- BaPd6Ag6 (Immm, orthorhombic): ML-r2SCAN Im ε_inter at ħω = 1 eV 29.3
- Mg3NbZn18Si8 (I4/mmm, tetragonal): ML-r2SCAN Im ε_inter at ħω = 1 eV 42.6
- Ta3Ga2 (P4/mbm, tetragonal): ML-r²SCAN+rVV10 Im ε_inter at ħω = 1 eV 30.2
- Pu3Sc3Co2Se13 (P-4m2): ML-r2SCAN Im ε_inter at ħω = 1 eV 8.1
- TlHg3Se2 (C2/m, monoclinic): ML-r²SCAN+rVV10 Im ε_inter at ħω = 1 eV 4.34
- Mg3Al (P3m1, trigonal): ML-r2SCAN Im ε_inter at ħω = 1 eV 77
- Hf2Sc3Fe3Cu6Ge9 (P3m1, trigonal): ML-r2SCAN Im ε_inter at ħω = 1 eV 31.3
- Te5Ta3Se8 (R-3m, rhombohedral): ML-r²SCAN+rVV10 Im ε_inter at ħω = 1 eV 12.4